ML-r²SCAN gives B (Fm-3m) (at 300 K) a median τ_ph (heat carriers) of 18.2 ps.

ML-r2SCAN+rVV10 predicts that CdZnGe2Sb4 (I-4) (at 300 K) has a median τ_ph (heat carriers) of 91 ps.